Surrogate-model predictions

The manganese–nickel complex (Mn(i)–Ni(i)) in tungstenite (WS2) in P63/mmc, no. 194 was studied in ML-estimated DFT-HSE06, where its pairing energy (EF at midgap, > 0 is attractive) equals 0.28 eV.
The calcium–hafnium complex (CaSn–HfSn) in rutile SnO2 in P42/mnm, no. 136 was studied in estimated DFT-HSE06, where its pairing energy (neutral pair from neutral constituents, > 0 is attractive) equals 0.53 eV.
Within surrogate DFT-HSE06, the carbon–yttrium complex (CZr–YZr) in monoclinic ZrO2 is found to have a pairing energy (C(Zr)[+3] + Y(Zr)[0] ⇌ (C(Zr)–Y(Zr))[+3], > 0 is attractive) of 0.97 eV.
The yttrium–vacancy complex (YZn–VZn) in zincblende ZnS was studied in ML-DFT-HSE06, where its pairing energy (EF at the VBM, > 0 is attractive) equals 0.41 eV.
Within surrogate DFT-HSE06, C on Al's site next to interstitial Cu in alpha-Al2O3 in R-3c is found to have a pairing energy (C(Al)[+1] + Cu(i)[+2] ⇌ (C(Al)–Cu(i))[+3], > 0 is attractive) of 0.57 eV.
The aluminum–carbon complex (Al(Ti)–C(i)) in anatase TiO2 was studied in surrogate DFT-HSE06, where its pairing energy (Al(Ti)[−1] + C(i)[0] ⇌ (Al(Ti)–C(i))[−1], > 0 is attractive) equals 0.41 eV.
The calcium–tantalum complex (CaBe–TaBe) in wurtzite BeO in P63mc, no. 186 was studied in ML-predicted DFT-HSE06, where its pairing energy (Ca(Be)[0] + Ta(Be)[+2] ⇌ (Ca(Be)–Ta(Be))[+2], > 0 is attractive) equals 0.23 eV.
Within estimated DFT-HSE06, the carbon–rhenium complex (CN–ReSi) in orthorhombic Si2N2O in Cmc21, no. 36 is found to have a pairing energy (C(N)[0] + Re(Si)[+2] ⇌ (C(N)–Re(Si))[+2], > 0 is attractive) of 1.35 eV.
Within ML-estimated DFT-HSE06, the tellurium–cobalt complex (Te(As)–Co(i)) in AlAs is found to have a pairing energy (neutral pair from neutral constituents, > 0 is attractive) of 0.15 eV.
The beryllium–carbon complex (BeIn–CP) in InP was studied in ML-predicted DFT-HSE06, where its pairing energy (Be(In)[−1] + C(P)[−1] ⇌ (Be(In)–C(P))[−2], > 0 is attractive) equals -0.63 eV.
A vacancy of C next to interstitial vanadium (V, which isn't a vacancy) in C in Fd-3m was studied in ML-predicted DFT-HSE06, where its pairing energy (V(C)[−1] + vanadium(i)[0] ⇌ (V(C)–vanadium(i))[−1], > 0 is attractive) equals 7.86 eV.
Within ML-estimated DFT-HSE06, Be on Al's site next to Ga on O's site in rhombohedral LaAlO3 in R-3c is found to have a pairing energy (Be(Al)[−1] + Ga(O)[+1] ⇌ (Be(Al)–Ga(O))[0], > 0 is attractive) of 1.36 eV.
The gold–cobalt complex (Au(Si)–Co(i)) in Si was studied in ML-predicted DFT-HSE06, where its pairing energy (Au(Si)[−1] + Co(i)[+1] ⇌ (Au(Si)–Co(i))[0], > 0 is attractive) equals 1.04 eV.
Within estimated DFT-HSE06, the tin–cobalt complex (Sn(Ge)–Co(i)) in Ge is found to have a pairing energy (EF at midgap, > 0 is attractive) of -0.02 eV.
The potassium–nitrogen complex (K(Hf)–N(i)) in monoclinic HfO2 in P21/c, no. 14 was studied in ML-estimated DFT-HSE06, where its pairing energy (EF at the CBM, > 0 is attractive) equals -1.07 eV.
Within surrogate DFT-HSE06, the sulfur–strontium complex (SN–SrAl) in AlN is found to have a pairing energy (S(N)[+1] + Sr(Al)[−1] ⇌ (S(N)–Sr(Al))[0], > 0 is attractive) of 0.56 eV.
Within ML-predicted DFT-HSE06, F on As's site next to a vacancy of B in cubic BAs in F-43m is found to have a pairing energy (neutral pair from neutral constituents, > 0 is attractive) of 3.31 eV.
Within ML-DFT-HSE06, Te on O's site next to Zn on Ga's site in beta-Ga2O3 in C2/m is found to have a pairing energy (EF at midgap, > 0 is attractive) of 0.39 eV.
Within surrogate DFT-HSE06, Li on Zr's site next to Si on Zr's site in HfZrO4 in Pc (an ordered alloy) is found to have a pairing energy (Li(Zr)[−1] + Si(Zr)[0] ⇌ (Li(Zr)–Si(Zr))[−1], > 0 is attractive) of 1.22 eV.
Within ML-DFT-HSE06, Al on Si's site next to O on N's site in beta-Si3N4 in P63/m is found to have a pairing energy (Al(Si)[−1] + O(N)[+1] ⇌ (Al(Si)–O(N))[0], > 0 is attractive) of 1.3 eV.
Si on Y's site next to interstitial Li in cubic Y2O3 in Ia-3 was studied in estimated DFT-HSE06, where its pairing energy (Si(Y)[−1] + Li(i)[+1] ⇌ (Si(Y)–Li(i))[0], > 0 is attractive) equals 0.99 eV.
Within estimated DFT-HSE06, the indium–selenium complex (InGe–SeO) in rutile GeO2 is found to have a pairing energy (In(Ge)[−1] + Se(O)[+2] ⇌ (In(Ge)–Se(O))[+1], > 0 is attractive) of 1.09 eV.
Within estimated DFT-HSE06, the tin–oxygen complex (Sn(Ge)–O(i)) in zincblende SiGe (atomically ordered alloy) is found to have a pairing energy (neutral pair from neutral constituents, > 0 is attractive) of 0.02 eV.
The gallium–zirconium complex (GaSn–ZrSn) in α-SnO was studied in surrogate DFT-HSE06, where its pairing energy (Ga(Sn)[0] + Zr(Sn)[0] ⇌ (Ga(Sn)–Zr(Sn))[0], > 0 is attractive) equals 0.04 eV.
The titanium–zirconium complex (TiLa–ZrLa) in A-La2O3 was studied in ML-DFT-HSE06, where its pairing energy (neutral pair from neutral constituents, > 0 is attractive) equals 0.67 eV.
The beryllium–hafnium complex (BeGa–HfGa) in GaN was studied in ML-DFT-HSE06, where its pairing energy (Be(Ga)[−1] + Hf(Ga)[+1] ⇌ (Be(Ga)–Hf(Ga))[0], > 0 is attractive) equals 0.59 eV.
Within surrogate DFT-HSE06, Sc on Cu's site next to interstitial Fe in Cu2O in Pn-3m is found to have a pairing energy (Sc(Cu)[+1] + Fe(i)[+1] ⇌ (Sc(Cu)–Fe(i))[+2], > 0 is attractive) of -0.11 eV.
The arsenic–gallium complex (AsSi–GaC) in 4H-SiC was studied in ML-predicted DFT-HSE06, where its pairing energy (As(Si)[+1] + Ga(C)[0] ⇌ (As(Si)–Ga(C))[+1], > 0 is attractive) equals 0.62 eV.
Within estimated DFT-HSE06, the fluorine–zinc complex (F(i)–Zn(i)) in ZnSe is found to have a pairing energy (EF at midgap, > 0 is attractive) of 1.04 eV.
Be on B's site next to interstitial Ni in BN in F-43m was studied in estimated DFT-HSE06, where its pairing energy (Be(B)[−1] + Ni(i)[+2] ⇌ (Be(B)–Ni(i))[+1], > 0 is attractive) equals 2.18 eV.
The germanium–lanthanum complex (GeIn–LaIn) in bixbyite In2O3 in Ia-3, no. 206 was studied in ML-DFT-HSE06, where its pairing energy (Fermi level at the host's own trapped hole's level, > 0 is attractive) equals 0.11 eV.
W on Mo's site next to W on Mo's site in 2H-MoS2 in P63/mmc was studied in estimated DFT-HSE06, where its pairing energy (neutral pair from neutral constituents, > 0 is attractive) equals -0.17 eV.